Machine-learning estimates for possibly hypothetical materials (not first-principles results):

| Formula | Symmetry | Case | Functional | E_m [eV] |
|---|---|---|---|---|
| ordered Si0.75Sn0.25O2 | P2 | oxygen diffusion via vacancies, ion charge: -2, path: the easiest | ML-HSE06 on a learned potential's paths | 1.21 |
| TiHf3Ba4O12 | I4mm | Ba_i diffusion, ion charge: 2, path: the easiest | ML-r²SCAN on a learned potential's paths | 0.12 |
| Ag2CdSiSe2Te2 | C2 | Ag migration by the vacancy mechanism, charge: 1, path: the easiest | ML-r²SCAN on a learned potential's paths | 0.43 |
| Nb3Cr2 | Cmcm | niobium diffusion via vacancies, path: the easiest | ML-r²SCAN on a learned potential's paths | 0.75 |
| Ti7SiP8 | Fm-3m | P migration by the vacancy mechanism, path: the easiest | ML-r²SCAN on a learned potential's paths | 2.02 |
| indium orthotantalate (InTaO4) | Cmcm | indium diffusion via vacancies, ion charge: 3, path: the easiest | ML-HSE06 on a learned potential's paths | 1.91 |
| ZnSe | P63mc | Zn migration by the vacancy mechanism, charge: 2, path: the easiest | ML-r²SCAN on a learned potential's paths | 1.17 |
| CaPbSiO5 | C2/c | Pb migration by the vacancy mechanism, charge: 3, path: the easiest | ML-r²SCAN on a learned potential's paths | 1.66 |
| silver vanadium trioxide (AgVO3) | Cm | silver diffusion via vacancies, ion charge: 2, path: the easiest | ML-r²SCAN on a learned potential's paths | 0.25 |
| La23GdCu7AuO48 | P1 | O migration by the vacancy mechanism, charge: -2, path: the easiest | ML-r²SCAN+U on a learned potential's paths | 0.91 |
| ordered Mg0.125Cd0.875Se | F-43m | Se_i diffusion, path: the easiest | ML-HSE06 on a learned potential's paths | 0.35 |
| GaMg2Li | Fm-3m | gallium diffusion via vacancies, path: the easiest | ML-r²SCAN on a learned potential's paths | 1.40 |